formula  symmetry  method  refractive index
NaRuO3  P63/mmc  ML-HSE06, on the structure from r²SCAN, of the electrons alone, at long wavelengths  2.77
BeMgSb4Si2  #82  ML-r²SCAN  3.46
potassium trifluoroberyllate (KBeF3)  #19  ML-HSE  1.360
As4BeSn2Zn  #82  ML-r²SCAN  3.54
Ba3O9TeTiZn  #186  ML-HSE06, of the electrons alone, at long wavelengths  1.99
ScRhO3  P21/m  ML-r²SCAN, of the electrons alone, at long wavelengths  2.60
BrORb3  #194  ML-r²SCAN and r²SCAN+rVV10  1.69
Br3CaF3FeLi  #11  ML-HSE  1.75
ordered ZnGe0.5Si0.5P2  #82  ML-HSE  3.05
spinel cobalt orthogermanate  -  ML-HSE  2.01
Sr2HfO4  I41/acd  ML-HSE  1.90
Ca11Ge4O18S  #139  ML-HSE  1.85